# Machine-learning estimates for known or invented materials (not simulated directly)

gadox (Gd$_{2}$O$_{2}$S) (#139), (0 0 1) face; ML-r²SCAN; valence band maximum below the vacuum level 6.56 eV
Fm-3m Pt(100) on Ia-3 Y2O3(110); ML-r2SCAN+rVV10 with HSE06 band edges (remark: this method failed a lab check); n-type Schottky barrier 2.73 eV
amorphous La95Zr5 oxynitride with 39% N; ML-r2SCAN with HSE06's shift (remark: a learned potential made the glass; this method failed a lab check); estimated Tauc bandgap E$_{g}$ 2.76 eV
Pd$_{3}$InAs$_{3}$ (#7), Pd interstitial migration, path: the easiest; ML-r2SCAN on a learned potential's paths; migration barrier 0.49 eV
Zr$_{3}$N$_{2}$ (#167), (11$\bar{2}$3) face; ML-r²SCAN; r2SCAN-calculated adsorption energy E$_{ads}$ for OH -2.60 eV
interface between V (110) and Sn-terminated CaSnO$_{3}$ (010); ML-r2SCAN+rVV10 with HSE06 band edges; n-type Schottky barrier 0.52 eV
P impurity in Ir at T = 850 K; ML-r²SCAN; GB segregation free energy -1.75 eV
(SiO$_{2}$)$_{0.89}$(ZnO)$_{0.11}$ glass; ML-r2SCAN with HSE06's shift (remark: a learned potential made the glass; this method failed a lab check); estimated Tauc bandgap E$_{g}$ 5.95 eV
amorphous Si45Ta44Y11 oxynitride with 9% N; ML-HSE06 (remark: a learned potential made the glass); estimated E$_{g}$ including tail states 4.25 eV
ZnSb (001) [Pbca]/Si (100) [Fd$\bar{3}$m] interface, fit 2; ML-r2SCAN+rVV10 (remark: this method failed a lab check); ideal work of separation (W$_{sep}$) 1.44 J/m2
CsSr$_{2}$B$_{6}$O$_{11}$ (#1), temperature: 300; ML-r²SCAN; average lattice thermal conductivity κ$_{L}$ at room temperature without isotope scattering (Boltzmann transport equation, r2SCAN) 1.58 W m-1 K-1
K$_{4}$HfSe$_{4}$ (#137), neutral Se monovacancy, Se-rich; ML-r2SCAN+rVV10; energy of formation 4.60 eV
BaCa$_{3}$Ir (#194), (10$\bar{1}$2) face; ML-RPBE; E$_{ads}$(O) from RPBE -2.11 eV
amorphous Sb63Al37 oxide; an ML model of a learned potential; density ρ 4.10 g/cm³
IrTe$_{2}$/InP (001) metal-semiconductor junction; ML-r2SCAN with HSE06 band edges (remark: this method failed a lab check); n-type Schottky barrier 0.52 eV
CdY$_{2}$S$_{4}$ (#227); ML-r²SCAN; optical dielectric constant 5.54
Sr$_{3}$Hg$_{2}$As$_{2}$Se$_{2}$ (#166); ML-G0W0 with spin-orbit coupling; estimated bandgap 0.92 eV
interface between Os (0001) and Si-terminated La$_{2}$SiO$_{5}$ (010); ML-r2SCAN+rVV10 with HSE06 band edges; n-type Schottky barrier 2.54 eV
K5Se2F (Cmcm); ML-HSE06; estimated bandgap 2.84 eV
monolayer GaTe on a TaN (110) electrode; ML-r2SCAN+rVV10 with HSE06 band edges (remark: this method failed a lab check); n-type Schottky barrier 0.66 eV
monolayer GaSe on a NiSi$_{2}$ (110) electrode; ML-r2SCAN+rVV10 with HSE06 band edges (remark: this method failed a lab check); n-type Schottky barrier 1.31 eV
CaBi$_{2}$O$_{4}$ (#15), Sn atom occupying a Bi lattice site; ML-r2SCAN with HSE06 band edges (remark: further charges may be stable); acceptor level (0/-) above E$_{v}$ 1.90 eV
crystalline MoC on amorphous HfSiO4; ML-r²SCAN (remark: a learned potential made the glass); work of adhesion W$_{ad}$ for rigid separation 0.88 J/m2
Te4RuS4O9 (C2/c); ML-r2SCAN+rVV10; formation energy -0.82 eV atom⁻¹